Learned estimates of DFT results for materials that may not exist.

With ML-r²SCAN, we obtain for Ca<sub>3</sub>AgIn<sub>12</sub> (space group P4/mmm) a tensile modulus of 49 GPa. With ML-r²SCAN, we obtain for Y<sub>12</sub>Mg<sub>3</sub>Zn<sub>2</sub>AgPb<sub>6</sub> (space group P4/mmm) a heat capacity per unit mass at constant volume and 298 K of 0.22 J/(g K). Calculations on Zr4O11H6 (space group C2) with ML-r²SCAN yield a predicted hydrostatic deformation potential of the lowest direct gap (dE/d ln V) of -0.3 eV. Calculations on AgNiVO<sub>4</sub> (space group Pnma) with ML-r2SCAN+U yield a magnetic moment of 0.00 μB per atom.